At room temperature the ML-estimated fundamental band gap of Ta₄Cs₂O₁₁ is approximately 3.8 eV. At room temperature the ML-estimated fundamental band gap of Sr2Ni0.9Mg0.1WO6 is approximately 3.1 eV. At room temperature the ML-estimated fundamental band gap of Ag3TeSe4 is approximately 0.13 eV. At room temperature the ML-estimated fundamental band gap of Ba₂NF is approximately 1.5 eV.